ML-r²SCAN predicts that Cu2Pd3Sn4Bi (P-4m2) has a 550 nm reflectance of 67.6 %.

ML-r²SCAN predicts that Pd8Sn2Sb (P4/mmm, #123) has a 550 nm reflectance of 64.6 %.

ML-r²SCAN gives YTa14Zn2Ga5Ir6 (R-3, #148) a 550 nm reflectance of 54.6 %.

ML-r²SCAN predicts that Ta2PdAl3 (C2/m, #12) has a 550 nm reflectance of 51.9 %.

ML-r²SCAN predicts that NbMoGa2 (P2) has a 550 nm reflectance of 51.6 %.

ML-r²SCAN predicts that Y6Rh2Sn (Immm, #71) has a 550 nm reflectance of 50.7 %.

ML-r²SCAN predicts that In3Ga (Fm-3m, #225) has a 550 nm reflectance of 92.0 %.

ML-r²SCAN predicts that Y2Rh6ZrC (Fm-3m) has a 550 nm reflectance of 52.4 %.